Neural-network predictions for possibly hypothetical materials (not calculations)

| Crystal | Method | Remark | Total dielectric constant (electronic + ionic) |
|---|---|---|---|
| amorphous In63W21Se16 oxide | ML-r2SCAN meta-GGA | a learned potential made the glass | 14.7 |
| glassy In0.57Ga0.35Al0.08O1.5 | ML-r2SCAN meta-GGA | a learned potential made the glass | 14.0 |
| glassy Ge24S45Si25Ta6 | ML-r2SCAN meta-GGA | a learned potential made the glass | 10.3 |
| glassy Si0.83B0.14Sr0.03O1.9 | ML-r2SCAN meta-GGA | a learned potential made the glass | 4.07 |
| glassy La0.79Y0.13Ta0.08O1.58 | ML-r2SCAN meta-GGA | a learned potential made the glass | 25.4 |
| amorphous Sb35Se51Si14 | ML-r2SCAN meta-GGA | a learned potential made the glass | 17.6 |
| glassy As53Ge6Se41 | ML-r2SCAN meta-GGA | a learned potential made the glass | 11.7 |
| glassy Ag39Sn29Te11Ti21 | ML-r2SCAN meta-GGA | a learned potential made the glass | 22.4 |
| glassy As43S20Sb17Se20 | ML-r2SCAN meta-GGA | a learned potential made the glass | 16.2 |
| amorphous Si75Mo9B9Ti7 oxide | ML-r2SCAN meta-GGA | a learned potential made the glass | 4.54 |
| glassy Si0.5Mg0.42Y0.08O1.54 | ML-r2SCAN meta-GGA | a learned potential made the glass | 7.6 |
| glassy SiBOxNy (Si:B = 93:7, O:N = 90:10) | ML-r2SCAN meta-GGA | a learned potential made the glass | 4.09 |